Approximate values: calculated results with some random noise added.

When substitutional B on Ge or Si sites at the Si/Si$_{0.75}$Ge$_{0.25}$(001) heterointerface (sheet concentration of 1.66×10¹⁴ atoms/cm²) (remark: the alloy is an ordered stand-in) is treated with approximate HSE, the energy of the impurity replacing Si in the third atomic layer of Si$_{0.75}$Ge$_{0.25}$ with respect to the main interface site is about 0.1 eV.
For the barrier height for holes going from WSeS to PtSeS of PtSeS/WSeS bilayer (remark: this method failed a lab check: barrier for holes), approximate r2SCAN+rVV10 with HSE06 band edges yields 1.00 eV.
The approximate dielectric-dependent hybrid + SOC prediction for the barrier height for holes going from BaHf$_{0.25}$Ti$_{0.75}$O$_{3}$ to BaSnO$_{3}$ of the interface of BaHf$_{0.25}$Ti$_{0.75}$O$_{3}$ with BaSnO$_{3}$ on a (001) BaSnO$_{3}$ substrate is 0.9 eV.
Q: What is the approximate r²SCAN E$_{m}$ (3D) for Ti hopping between interstitial positions in lanthanum aluminate (R-3c, #167, rhombohedral, net charge +4) (remark: In r2SCAN a form with the displaced host atom further from the guest, or the host further rearranged, lies up to 0.3 eV below the lowest compact form)? A: 2.63 eV.
In this work, the barrier height for electrons going from In$_{2}$Se$_{3}$-tet to HgI$_{2}$ for HgI2 on In2Se3-tet at the approximate r2SCAN+rVV10 with HSE06 band edges level is about -0.2 eV.
Approximate r2SCAN+rVV10 with HSE06 band edges predicts the n-SBH for the Pb(001)/corundum-structured Al$_{2}$O$_{3}$(01−12) interface to be about 4.5 eV.
The approximate HSE value of the complex binding energy for neutral pair from neutral constituents (positive if bound) for the (C$_\text{As}$ + Ga$_\text{As}$) complex in zinc-blende gallium arsenide is 0.00 eV.
In the case of Te dissolved in Ir at 450 K, the ΔG$_{seg}$ at grain boundaries from approximate r²SCAN is -1.44 eV.
We consider Si_Al or Si_Ga at the AlAs/GaAs(001) interface (sheet concentration of 0.78×10¹⁴ atoms/cm²), for which the approximate r²SCAN segregation energy E$_{seg}$ from the AlAs interior is about -0.06 eV.
For Cu migration by the vacancy mechanism in W (Im-3m, bcc, on W's site, paired with a vacancy of W), the solute-vacancy binding energy (positive = attractive) at the approximate r²SCAN level of theory is 0.26 eV.
At the approximate HSE06 + SOC level, the impurity segregation energy from the bulk for B for Si in plane 5 (site 2, with 4 Si as neighbours) at a contact of amorphous Ti0.50Si0.50 on Si, sample 20 is about -0.21 eV.
If approximate HSE is used for the (Si$_\text{N}$ + Ti$_\text{Si}$) complex in β-silicon nitride, the resulting double donor level (2+/+) above E$_{v}$ is about 1.94 eV.
The approximate HSE06 (VASP, unrelaxed) prediction for the impurity segregation energy from the bulk of P_Si in the film at the a-Ti$_{0.50}$Si$_{0.50}$/Si interface (wide sample 6, site 24, coordination: 7 Ti, 2 Si) is about -0.7 eV.
Within approximate r²SCAN, the ΔG$_{seg}$ at grain boundaries for P in W at 900 K comes to about -2.3 eV.
